ML-r2SCAN gives the (111) surface of BaPd2Sn in P4/mmm an E_vac − EF of 3.15 eV.

ML-r²SCAN+rVV10 predicts that Zn2OS in C2/c has a ΔEf of -1.21 eV per atom.

ML-r²SCAN with HSE06 band edges predicts that a native O interstitial (O_i) in SrAg2O2 in I41/amd, No. 141 (remark: further charges may be stable) has a (0/−1) CTL above the VBM of 1.56 eV.

ML-r²SCAN+rVV10 gives Ca6InCuP8S24 in P21/m, No. 11 an effective mass (holes) of 6.2 mₑ.